LaZn5 contact to β-Ga2O3(-201) by ML-r²SCAN with HSE06 band edges (remark: this method failed a lab check) → electron barrier -0.17 eV
ZrSi contact to F-terminated diamond(001) by ML-r²SCAN with HSE06 band edges (remark: this method failed a lab check) → electron barrier 0.59 eV
ScIn3 contact to Si(110), with segregated Li by ML-r²SCAN with HSE06 band edges (remark: this method failed a lab check) → electron barrier 0.36 eV
YIr2 contact to Si(001) by ML-r²SCAN with HSE06 band edges (remark: this method failed a lab check) → electron barrier 0.48 eV
Pd on 3C-SiC(001) by ML-r²SCAN with HSE06 band edges (remark: this method failed a lab check) → electron barrier 0.71 eV
Pt3Zn contact to AlSb(110) by ML-r²SCAN with HSE06 band edges (remark: this method failed a lab check) → electron barrier 1.01 eV
Ti2Ga3 on GaSb(110) by ML-r²SCAN with HSE06 band edges (remark: this method failed a lab check) → electron barrier 0.31 eV
ZrIr2 contact to β-Ga2O3(-201) by ML-r²SCAN with HSE06 band edges (remark: this method failed a lab check) → electron barrier -0.07 eV
ScP contact to InP(001) by ML-r²SCAN with HSE06 band edges (remark: this method failed a lab check) → electron barrier 0.40 eV
ZrGa2 contact to InGaP2(001) by ML-r²SCAN with HSE06 band edges (remark: this method failed a lab check) → electron barrier 0.73 eV
ScCo contact to BeTe(110) by ML-r²SCAN with HSE06 band edges (remark: this method failed a lab check) → electron barrier 1.31 eV
Ni2P contact to GaSb(001) by ML-r²SCAN with HSE06 band edges (remark: this method failed a lab check) → electron barrier 0.43 eV
RuB2 contact to Si(001), with segregated Au by ML-r²SCAN with HSE06 band edges (remark: this method failed a lab check) → electron barrier 0.60 eV
ZrPt3 contact to GaSb(110) by ML-r²SCAN with HSE06 band edges (remark: this method failed a lab check) → electron barrier 0.35 eV
TiSb2 contact to CdS(0001) by ML-r²SCAN with HSE06 band edges (remark: this method failed a lab check) → electron barrier -0.08 eV
MoNi4 on ZnO(000-1) by ML-r²SCAN with HSE06 band edges (remark: this method failed a lab check) → electron barrier 0.04 eV